ML estimates for real and hypothetical materials (not calculations).

Compound, Symmetry, Functional, Result
MgZn2BeTe4, I-42m, ML-r²SCAN, electronic dielectric constant 6.80
LiTlF4, #186, ML-HSE, electronic dielectric constant 2.51
SrPbGeO5, #15, ML-r²SCAN, electronic dielectric constant 4.09
caesium hexafluoroplatinate(IV), #164, ML-HSE, electronic dielectric constant 2.37
Na4Er2Nb4Se6S5, #186, ML-r²SCAN, r2SCAN high-frequency relative permittivity 10.1
Al8O7Cl8, #11, ML-r²SCAN, r2SCAN high-frequency relative permittivity 2.99
Zr2N2Te, #71, ML-r2SCAN and PBEsol+U, electronic dielectric constant 10.7
CaNi2O4, #15, ML-HSE, electronic dielectric constant 5.28
AgIn4AlO8, #111, ML-HSE, electronic dielectric constant 3.91
CaZnMo2O8, I-4, ML-r2SCAN+U and HSE06, electronic dielectric constant 3.97
SrFeTeO6, P312, ML-r2SCAN+U and HSE06, electronic dielectric constant 4.26
ZrTi2S6, #162, ML-r²SCAN, r2SCAN high-frequency relative permittivity 12.1
C8H3B2Br4MnO3, #2, ML-r²SCAN, r2SCAN high-frequency relative permittivity 3.02
BiFe(SeO3)3, P212121, ML-r2SCAN+U and HSE06, electronic dielectric constant 3.97
InLi3Br3, P212121, ML-HSE, electronic dielectric constant 3.83
Sr4Ge11O26, #1, ML-r²SCAN, electronic dielectric constant 3.19